Rough figures, taken from calculations and perturbed at random.

The approximate r2SCAN with HSE06 band edges result for the hole injection barrier of LaSi on ZnO(10-10) (remark: this method failed its lab check) is about 2.6 eV.
According to approximate r2SCAN with HSE06 band edges, the hole injection barrier for Ca5Si3 on Si(001), with segregated P (remark: this method failed its lab check) equals 0.33 eV.
What does approximate r2SCAN+rVV10 with HSE06 band edges give for the hole injection barrier of Fm-3m Ag(100) on I-42d MgGeP2(001) (remark: this method failed a lab check: a barrier's change between two metals on one substrate)? about 1.13 eV.
What does approximate r2SCAN with HSE06 band edges give for the hole injection barrier of TiSi on Si(110), with segregated Be (remark: this method failed its lab check)? about 1.02 eV.
The approximate r2SCAN with HSE06 band edges result for the hole injection barrier of crystalline Al3W on amorphous Al2O3 with 2 O/nm² between them (remark: a learned potential made the glass; doubtful) is 4.67 eV.
Method: approximate r2SCAN with HSE06 band edges; property: hole injection barrier; structure: a V/In2AsP (001) stack (remark: this method failed a lab check: a barrier's change between two contacts on one III–V crystal; this method failed a lab check: a barrier's change between two nitrides or other such compounds on Si or Ge); value: 0.8 eV.
For an ErMg (100) (Pm-3m)/AgCu2PS4 (010) (Pmn21) Schottky contact (remark: this method failed a lab check: a barrier's change between two metals on one substrate; 4f levels left out), approximate r2SCAN+rVV10 with HSE06 band edges gives the hole injection barrier as about 0.69 eV.
For a Ni3Ga/SiGe (100) stack (remark: this method failed its lab check), approximate r2SCAN with HSE06 band edges gives the hole injection barrier as about 0.49 eV.
What does approximate r2SCAN with HSE06 band edges give for the hole injection barrier of a Bi/GaN (0001) stack (remark: this method failed its lab check)? about 3.63 eV.
